Estimated by a model fitted to DFT

ML-r2SCAN+rVV10 predicts that K2S3 (100) [Cmc21] with a PtCoO2 (0001) [R-3m] overlayer (remark: this method failed a lab check: work of separation) has a work of separation of 2.2 J/m².
ML-r2SCAN+rVV10 gives Pm-3m LuPd(110) on P4/mmm NbRu(101) a work of separation of 3.3 J/m².
ML-r2SCAN+rVV10 gives As2O5 (101) [P212121] with a FeAl3Si2 (110) [Pbcn] overlayer (remark: this method failed a lab check: work of separation) a work of separation of 3.3 J/m².
ML-r2SCAN+rVV10 predicts that BaTiO3 (100) [P4mm] with an Ag2F (10-10) [P-3m1] overlayer (remark: this method failed a lab check: work of separation) has a work of separation of 1.4 J/m².
ML-r2SCAN+rVV10 predicts that CeO2 (110) [Fm-3m] with a LaMg (110) [Pm-3m] overlayer (remark: this method failed a lab check: work of separation) has a work of separation of 2.9 J/m².
ML-r2SCAN+rVV10 gives I4/m Ta4N5(100) on Fm-3m Au(100) a work of separation of 2.2 J/m².
ML-r2SCAN+rVV10 predicts that Pd16S7 (110) [I-43m] with a Li (110) [Im-3m] overlayer has a work of separation of 2.7 J/m².
ML-r2SCAN+rVV10 predicts that Ho2O3 (110) [Ia-3] with a NdZn (110) [Pm-3m] overlayer (remark: this method failed a lab check: work of separation) has a work of separation of 1.9 J/m².
ML-r2SCAN+rVV10 predicts that Mg(0001) on Ta3N5(110) (pseudobrookite structure) (remark: this method failed its lab check) has a work of separation of 1.1 J/m².
ML-r2SCAN+rVV10 gives TmAu (100) [Pm-3m] with an Ir2Si (001) [Pnma] overlayer a work of separation of 4.1 J/m².
ML-r2SCAN+rVV10 predicts that InP (100) [F-43m] with a NbN (10-12) [P-6m2] overlayer (remark: this method failed a lab check: work of separation) has a work of separation of 3.2 J/m².
ML-r2SCAN+rVV10 predicts that Pb2ZrTiO6 (110) [I4mm] [perovskite (100)] with a SiGe (110) [F-43m] overlayer has a work of separation of 1.1 J/m².
ML-r2SCAN+rVV10 predicts that Fd-3m PrMg2(100) on Pm-3m Sc3InN(100) has a work of separation of 2.2 J/m².
ML-r2SCAN+rVV10 gives Pd20Te7 (11-20) [R-3] with a NbIr3 (100) [Pm-3m] overlayer a work of separation of 4.1 J/m².
ML-r2SCAN+rVV10 gives RbCl (100) [Fm-3m] with a TiS3 (101) [P21/m] overlayer a work of separation of 0.2 J/m².
ML-r2SCAN+rVV10 gives Cs2PtC2 (10-10) [P-3m1] with a Zr5Si3 (10-10) [P63/mcm] overlayer (remark: this method failed a lab check: work of separation) a work of separation of 0.7 J/m².
ML-r2SCAN+rVV10 gives a film of K (110) on Ti-terminated Ti2SnC (0001) (remark: this method has passed no lab check, and failed one on pairs that react) a work of separation of 0.9 J/m².
ML-r2SCAN+rVV10 predicts that P-3m1 Hf2N2S(0001) on Fm-3m Li2Te(110) has a work of separation of 0.7 J/m².
ML-r2SCAN+rVV10 gives LaSn3 (110) [Pm-3m] with a TaP (103) [I41md] overlayer a work of separation of 1.6 J/m².
ML-r2SCAN+rVV10 predicts that Ta3Al2C (100) [P4132] with an YB4 (001) [P4/mbm] overlayer has a work of separation of 4.3 J/m².
ML-r2SCAN+rVV10 predicts that TiO2 (112) [I41/amd] with a CaZnF4 (001) [I41/a] overlayer has a work of separation of 1.6 J/m².
ML-r2SCAN+rVV10 predicts that SiO2 (101) [I-42d] with a Sn2S3 (001) [Pnma] overlayer has a work of separation of 1.5 J/m².
ML-r2SCAN+rVV10 gives GaAs (100) [F-43m] with a Ta2AlC (0001) [P63/mmc] overlayer (remark: this method failed a lab check: work of separation) a work of separation of 3.2 J/m².
ML-r2SCAN+rVV10 predicts that WSi2 (101) [I4/mmm] with an Ir (111) [Fm-3m] overlayer has a work of separation of 4.8 J/m².